According to ML-HSE06, orthorhombic NiLiO$_2$(OH) (Cmc2$_1$, orthorhombic) has a predicted band gap of 2.6 eV. At the ML-HSE06 level, Na2In2Te3S (C2) shows a predicted band gap of 2.3 eV. At the ML-HSE06 level, cubic Al$_{31}$AsN$_{32}$ (P$\bar{4}$3m, cubic) shows a predicted band gap of 1.4 eV. At the ML-HSE06 level, orthorhombic Sc$_4$Al$_3$Si (Pmm2, orthorhombic) shows a predicted band gap of 0.0 eV. According to ML-HSE06, orthorhombic TiFeSiPd (Pmmn, orthorhombic) has a predicted band gap of 0.0 eV. According to ML-HSE06, monoclinic K$_8$Ru$_4$BrCl$_7$F$_{16}$ (C2/m, monoclinic) has a predicted band gap of 1.9 eV. At the ML-HSE06 level, orthorhombic Ca$_2$ZrO$_4$ (Pbam, orthorhombic) shows a predicted band gap of 5.5 eV. At the ML-HSE06 level, monoclinic Au$_2$HfTe$_3$ (P2$_1$/m, monoclinic) shows a predicted band gap of 0.1 eV. At the ML-HSE06 level, triclinic Ag$_2$CrSnS$_4$ (P$\bar{1}$, triclinic) shows a predicted band gap of 0.6 eV. At the ML-HSE06 level, monoclinic AgNb(PO$_4$)$_2$ (C2/m, monoclinic) shows a predicted band gap of 3.1 eV. At the ML-HSE06 level, triclinic NdGdCuGe$_2$O$_8$ (P1, triclinic) (remark: 4f levels left out) shows a predicted band gap of 3.9 eV. According to ML-HSE06, monoclinic K2ThBr4Cl2 (C2/m) has a predicted band gap of 5.3 eV.